| compound | symmetry | system | method | remark | ionization potential (IP) [eV] |
|---|---|---|---|---|---|
| CdLaBiTe | Pmn21 | (100) surface | ML-r²SCAN+rVV10 | - | 4.4 |
| SrAl4SiN6(001) surface | P2_1 | - | ML-DFT (r2SCAN) | - | 3.9 |
| NaInS2(100) surface | Pna2_1 | - | ML-DFT (r2SCAN) | - | 5.8 |
| LaZnFe2O5(10-10) surface | P321 | - | ML-r²SCAN+U+rVV10 | - | 4.4 |
| SmAcSe3(101) surface | Pnma | - | ML-r²SCAN+rVV10 | 4f levels left out | 5.6 |
| Li3YMn2Ti2N6 | Pc | (010) surface | ML-DFT (r2SCAN) | - | 2.9 |
| InPO3(010) surface | P2_1/c | - | ML-r²SCAN+rVV10 | - | 5.7 |
| BiCoO3 (bismuth cobaltate) | P-1 | (112) face | ML-r²SCAN+U+rVV10 | - | 5.9 |
| NiTi2O5(001) surface | Pmmn | - | ML-DFT (PBEsol) | - | 6.1 |
| Li6Al3TaF20(010) surface | Cmm2 | - | ML-DFT (r2SCAN) | - | 9.1 |
| CuUO4 (copper(II) uranate) | P-42_1m | (101) face | ML-r²SCAN+U | - | 6.8 |
| CaGa2Te2Se2(011) surface | Cccm | - | ML-DFT (r2SCAN) | - | 6.0 |
| KCoO2(120) surface | Fdd2 | - | ML-DFT (r2SCAN) | - | 3.5 |
| YSb3Te6(10-2) surface | P2_1/m | - | ML-r²SCAN+rVV10 | - | 4.8 |
| CsLiHfTe3(110) surface | Cmcm | - | ML-r²SCAN+rVV10 | - | 3.6 |
| Ca4FeO6(11-20) surface | R-3c | - | ML-DFT (r2SCAN) | - | 3.3 |